Rough figures, taken from calculations and perturbed at random.

The transition level above valence band (0/-1) that approximate hybrid DFT (HSE06) assigns to the Si–Cu complex (Si_{Ga}–Cu_{Ga}) in zinc-blende gallium arsenide (F4̄3m, No. 216) is about 0.77 eV.
The entry for Zr on Si's site next to interstitial Cu in α-quartz SiO2 (P3221) (remark: the host may rearrange around Zr_Si–Cu_i(-1)) records the approximate hybrid DFT (HSE06) transition level above valence band (+1/-1) as 5.62 eV.
Note on Y on Al's site next to Zr on Al's site in alpha-Al2O3 (R-3c) (remark: some electrons of Y_Al–Zr_Al(-2) may be the host's own): transition level above valence band (-1/-2) with approximate hybrid DFT (HSE06) is about 8.0 eV.
As for Ti on Hf's site next to a vacancy of O in HfO2 (Pca21), the transition level above valence band (-1/-2) with approximate PBE0 comes out at about 5.1 eV.
In the approximate hybrid DFT (HSE06) description of Ga on Mg's site next to Sc on Mg's site in MgO (Fm-3m), the transition level above valence band (+2/0) is 4.23 eV.
The approximate hybrid DFT (HSE06) functional places the transition level above valence band (+1/0) for the C–Al complex (C_{Si}–Al_{Si}) in 3C-silicon carbide at about 0.17 eV.
In approximate hybrid DFT (HSE06), the transition level above valence band (0/-2) associated with the S–C complex (S_{O}–C_{O}) in monoclinic hafnium oxide (remark: a level of C_O–S_O may be missing) is 3.17 eV.
Here the transition level above valence band (0/-2) for the C–Si complex (Cᵢ–Si_{C}) in carbon (C) (Fd3̄m, No. 227) is given by approximate DFT (r2SCAN) as 3.8 eV.
Density functional theory with approximate DFT (r2SCAN) puts the transition level above valence band (+3/+2) for the Si–C complex (Si_{Zr}–C_{O}) in monoclinic zirconia at about 1.94 eV.
The short answer is that the approximate DFT (r2SCAN) transition level above valence band (+1/0) for the Zr–C complex (Zr_{Al}–C_{O}) in alpha-alumina (R3̄c, No. 167) is 1.8 eV.
